{"compound": "BaZnVF7", "space_group": "P21/c", "method": "ML-r2SCAN+U", "G-modulus [GPa]": 28.4}
{"compound": "IrPtBi4", "space_group": "P2/m", "method": "ML-r2SCAN+rVV10", "G-modulus [GPa]": 30.8}
{"compound": "Rb2BaFeCrO8", "space_group": "P1", "method": "ML-r2SCAN+U", "G-modulus [GPa]": 13.8}
{"compound": "Sc2Ti3Si4", "space_group": "P2_1/c", "method": "ML-r2SCAN meta-GGA", "G-modulus [GPa]": 91}
{"compound": "Al2CoRh", "space_group": "P4/mmm", "method": "ML-r2SCAN meta-GGA", "G-modulus [GPa]": 118}
{"compound": "YAgSi", "space_group": "P6_3/mmc", "method": "ML-r2SCAN meta-GGA", "G-modulus [GPa]": 50}
{"compound": "Ni3TeP2Pb3", "space_group": "C2/c", "method": "ML-r2SCAN meta-GGA", "G-modulus [GPa]": 20.3}
{"compound": "CaVN2", "space_group": "R-3m", "method": "ML-DFT (PBEsol)", "G-modulus [GPa]": 140}
{"compound": "TiCd5Co5TcPt2", "space_group": "P1", "method": "ML-r2SCAN meta-GGA", "G-modulus [GPa]": 45.6}
{"compound": "Y12Al9Cu15S3O11", "space_group": "Pca2_1", "method": "ML-r2SCAN+rVV10", "G-modulus [GPa]": 63}
{"compound": "PrNd2Mo3N6", "space_group": "P2", "method": "ML-r2SCAN meta-GGA", "G-modulus [GPa]": 106}
{"compound": "BaSc2Te4", "space_group": "P2/m", "method": "ML-r2SCAN meta-GGA", "G-modulus [GPa]": 20.6}
{"compound": "ScCo2NiGe2B2", "space_group": "C2/m", "method": "ML-DFT (PBEsol)", "G-modulus [GPa]": 93}
{"compound": "Mg4U2Al3Cu4Tc3", "space_group": "P4/mmm", "method": "ML-r2SCAN meta-GGA", "G-modulus [GPa]": 53}
{"compound": "Sb2(SO4)3", "space_group": "Cm", "method": "ML-r2SCAN meta-GGA", "G-modulus [GPa]": 16.1}
{"compound": "BaB2TeO6", "space_group": "R-3", "method": "ML-r2SCAN meta-GGA", "G-modulus [GPa]": 32.0}
{"compound": "Ba15Sr3Ca2Ta10O45", "space_group": "R-3", "method": "ML-r2SCAN meta-GGA", "G-modulus [GPa]": 59}
{"compound": "Al3Ni18Os14W5", "space_group": "P-3m1", "method": "ML-r2SCAN meta-GGA", "G-modulus [GPa]": 126}
{"compound": "Ca3Al3In2GaO12", "space_group": "P2_12_12", "method": "ML-r2SCAN meta-GGA", "G-modulus [GPa]": 77}
{"compound": "NdMo6Se8", "space_group": "R-3", "method": "ML-r2SCAN+rVV10", "G-modulus [GPa]": 39.5}
{"compound": "Sc5Hg2B4C2", "space_group": "R-3m", "method": "ML-r2SCAN meta-GGA", "G-modulus [GPa]": 92}
{"compound": "La3Pd2Ge4", "space_group": "C2/m", "method": "ML-r2SCAN meta-GGA", "G-modulus [GPa]": 41.3}
{"compound": "La3Sc2S7", "space_group": "C2/m", "method": "ML-r2SCAN meta-GGA", "G-modulus [GPa]": 38.8}
{"compound": "La3Ni4Sb4", "space_group": "Immm", "method": "ML-r2SCAN meta-GGA", "G-modulus [GPa]": 44.2}